Surrogate-model predictions

With ML-estimated r²SCAN+rVV10, we obtain for BaMoO$_4$(001) on top of Cu$_2$ZnSnSe$_4$(100) a work of separation of 0.29 J/m².
With ML-estimated r²SCAN+rVV10, we obtain for LuPd(100) on top of Sr$_2$Ru$_3$O$_{10}$(100) a work of separation of 4.84 J/m².
Calculations on FePt(100) on top of CoSi$_2$(111) with ML-estimated r²SCAN+rVV10 yield a work of separation of 3.7 J/m².
Calculations on NbAs(001) on top of HfB$_2$(11$\bar{2}$0) with ML-estimated r²SCAN+rVV10 yield a work of separation of 4.64 J/m².
With ML-estimated r²SCAN+rVV10, we obtain for AuBr(001) on top of InAs(100) a work of separation of 0.39 J/m².
With ML-estimated r²SCAN+rVV10, we obtain for Na(110) on AlF$_3$(01$\bar{1}$2) (rhombohedral trifluoride structure) (remark: this method failed a lab check: a work of adhesion's change between two substrates) a work of separation of 0.73 J/m².
With ML-estimated r²SCAN+rVV10, we obtain for SmSI(0001) on top of rhombohedral Al$_2$O$_3$(01$\bar{1}$2) a work of separation of 0.28 J/m².
With ML-estimated r²SCAN+rVV10, we obtain for YCu$_5$(0001) on top of Ba$_5$Ta$_4$O$_{15}$(0001) (remark: this method failed a lab check: work of separation) a work of separation of 0.95 J/m².
Calculations on In(101) on ThO$_2$(110) (fluorite structure) with ML-estimated r²SCAN+rVV10 (remark: this method failed a lab check: a work of adhesion's change between two substrates) yield a work of separation of 0.79 J/m².
Calculations on Nb$_3$B$_2$(100) on top of BAs(110) with ML-estimated r²SCAN+rVV10 (remark: this method failed a lab check: work of separation) yield a work of separation of 2.92 J/m².
With ML-estimated r²SCAN+rVV10, we obtain for Au(111) on top of Nb$_3$Se$_4$(10$\bar{1}$0) a work of separation of 1.46 J/m².
With ML-estimated r²SCAN+rVV10, we obtain for Nb$_3$Pt(111) on top of Co$_2$B(110) a work of separation of 5.85 J/m².
With ML-estimated r²SCAN+rVV10, we obtain for Pm-3m PrHg(111) on I4/mcm Zr2Si(001) a work of separation of 2.49 J/m².
Calculations on NiAl(111) on top of CuAl(001) with ML-estimated r²SCAN+rVV10 yield a work of separation of 3.44 J/m².
Calculations on Ba$_2$ZnSb$_2$(010) on top of BaSe$_3$(001) with ML-estimated r²SCAN+rVV10 yield a work of separation of 0.82 J/m².
With ML-estimated r²SCAN+rVV10, we obtain for LaCd(100) on top of Ta$_2$Ni(211) a work of separation of 2.83 J/m².
With ML-estimated r²SCAN+rVV10, we obtain for Pm-3m CoGa(110) on Pm-3m BaZrO3(110) (remark: this method failed a lab check: work of separation) a work of separation of 1.28 J/m².
With ML-estimated r²SCAN+rVV10, we obtain for RuB$_2$(001) on top of PbS(100) (remark: this method failed a lab check: work of separation) a work of separation of 1.72 J/m².
With ML-estimated r²SCAN+rVV10, we obtain for Tl(0001) on MgF$_2$(100) (rutile structure) (remark: this method failed a lab check: a work of adhesion's change between two substrates) a work of separation of 0.29 J/m².
Calculations on AlB2-type YSi$_2$(10$\bar{1}$0) on top of cubic C(100) with ML-estimated r²SCAN+rVV10 (remark: this method failed a lab check: work of separation) yield a work of separation of 3.55 J/m².
Calculations on Fm-3m Ca(110) on P63/mmc Mg(0001) with ML-estimated r²SCAN+rVV10 yield a work of separation of 1.13 J/m².
Calculations on Sn(110) on top of ScF$_3$(110) with ML-estimated r²SCAN+rVV10 (remark: this method failed a lab check: work of separation) yield a work of separation of 0.3 J/m².
With ML-estimated r²SCAN+rVV10, we obtain for ZrSiSe(001) on top of CuAu(001) a work of separation of 1.43 J/m².
Calculations on Sr$_2$Ru$_3$O$_{10}$(10$\bar{1}$) on top of AlGaAs$_2$(001) [zincblende (100)] with ML-estimated r²SCAN+rVV10 (remark: this method failed a lab check: work of separation) yield a work of separation of 1.92 J/m².
Calculations on Nb$_3$B$_4$(001) on top of LaSn$_3$(110) with ML-estimated r²SCAN+rVV10 yield a work of separation of 2.92 J/m².
With ML-estimated r²SCAN+rVV10, we obtain for P6/mmm YCo5(11-21) on Immm V3B4(110) a work of separation of 4.34 J/m².
With ML-estimated r²SCAN+rVV10, we obtain for P63/mmc Cd(10-10) on Cmc21 Ge2ON2(110) (remark: this method failed a lab check: work of separation) a work of separation of 1.38 J/m².
With ML-estimated r²SCAN+rVV10, we obtain for hexagonal La(0001) on top of RbTmO$_2$(10$\bar{1}$4) (remark: this method failed a lab check: work of separation) a work of separation of 1.32 J/m².
With ML-estimated r²SCAN+rVV10, we obtain for Hf$_5$Te$_4$(110) on top of AgInTe$_2$(110) (remark: this method failed a lab check: work of separation) a work of separation of 0.7 J/m².
With ML-estimated r²SCAN+rVV10, we obtain for AgLaOS(001) on top of BaZrO$_3$(100) a work of separation of 1.32 J/m².
Calculations on Ta$_2$N(10$\bar{1}$0) on top of TiRu(110) with ML-estimated r²SCAN+rVV10 yield a work of separation of 4.27 J/m².
With ML-estimated r²SCAN+rVV10, we obtain for Pm-3m Ti3AlN(100) on F-43m CdS(110) (remark: this method failed a lab check: work of separation) a work of separation of 1.78 J/m².